# Output of a DFT surrogate for materials that may not exist

ML-r²SCAN+rVV10 run on orthorhombic TiSi(001) deposited on orthorhombic GeS(100) (remark: this method failed a lab check) finished: work of separation = 1.14 J/m²
ML-r²SCAN+rVV10 run on rock-salt KF(100) deposited on monoclinic Mg3P2O8(011) (remark: this method failed a lab check) finished: work of separation = 0.48 J/m²
ML-r²SCAN+rVV10 run on Fm-3m TbAs(100) on R-3c AlF3(01-12) (remark: this method failed a lab check) finished: work of separation = 0.54 J/m²
ML-r²SCAN+rVV10 run on orthorhombic MoO3(100) deposited on cubic Mo3Si(111) (remark: this method failed a lab check) finished: work of separation = 2.62 J/m²
ML-r²SCAN+rVV10 run on cubic C(110) deposited on tetragonal Rb2CaH4(001) (remark: this method failed a lab check) finished: work of separation = 0.44 J/m²
ML-r²SCAN+rVV10 run on fcc Au(111) deposited on Mn5Si3-type Y5Si3(0001) (remark: this method failed a lab check) finished: work of separation = 3.10 J/m²
ML-r²SCAN+rVV10 run on cubic SrS(100) deposited on hexagonal Ti(10-10) (remark: this method failed a lab check) finished: work of separation = 1.52 J/m²
ML-r²SCAN+rVV10 run on α-Al(111) deposited on hexagonal Zr5Al3C(10-10) (remark: this method failed a lab check) finished: work of separation = 2.58 J/m²
ML-r²SCAN+rVV10 run on Pm-3m LaPb3(100) on Fd-3m Si(100) (remark: this method failed a lab check) finished: work of separation = 1.84 J/m²
ML-r²SCAN+rVV10 run on cubic PbTiO3(100) deposited on rock-salt ThP(100) (remark: this method failed a lab check) finished: work of separation = 2.11 J/m²
ML-r²SCAN+rVV10 run on Fm-3m PtSn2(111) on I4/mcm TlInSe2(110) (remark: this method failed a lab check) finished: work of separation = 0.38 J/m²
ML-r²SCAN+rVV10 run on marcasite-type NiSb2(101) deposited on monoclinic AlNbO4(110) (remark: this method failed a lab check) finished: work of separation = 0.47 J/m²
ML-r²SCAN+rVV10 run on tetragonal AlGaAs2(100) [zincblende (110)] deposited on monoclinic TaON(111), lattice match 2 (remark: this method failed a lab check) finished: work of separation = 1.10 J/m²
ML-r²SCAN+rVV10 run on cubic BaSe(100) deposited on cubic ZrOS(110) (remark: this method failed a lab check) finished: work of separation = 0.69 J/m²
ML-r²SCAN+rVV10 run on hexagonal Ti(0001) deposited on rhombohedral Sb2Te3(0001) (remark: this method failed a lab check) finished: work of separation = 2.25 J/m²
ML-r²SCAN+rVV10 run on P-6m2 NbN(10-11) on Pm-3m SrZrO3(110) (remark: this method failed a lab check) finished: work of separation = 2.50 J/m²